Estimates for ideal, clean interfaces

- β-YSF(101̄0)/PbFCl-type LaSF(101) junction: ML-predicted r2SCAN+rVV10 work of separation 0.73 J/m²
- Cmcm YGe3(010) on Fm-3m K2SnCl6(110): ML-predicted r2SCAN+rVV10 (remark: this method failed a lab check: work of separation) work of separation 1.8 J/m²
- P63/m Nb3Se4(10-10) on Pm-3n Mo3Ga(100): ML-predicted r2SCAN+rVV10 work of separation 2.28 J/m²
- tetragonal YSi₂(001)/stannite Ag₂ZnSnS₄(001) junction: ML-predicted r2SCAN+rVV10 (remark: this method failed a lab check: work of separation) work of separation 1.11 J/m²